## Pd₄La₃Sb₄ (space group Immm), neutral La vacancy, La-rich
ML-DFT-r2SCAN results
E_form: 4.05 eV

## dicobalt carbide (space group Pnnm), neutral C vacancy, C-rich
ML-DFT-r2SCAN results
E_form: 0.16 eV

## La12KAu4 (space group Im-3), neutral K vacancy, K-rich
ML-DFT-r2SCAN results
E_form: 0.93 eV

## Cr5Si2N (space group I4/mcm), neutral N vacancy, N-rich
ML-DFT-r2SCAN results
E_form: 2.39 eV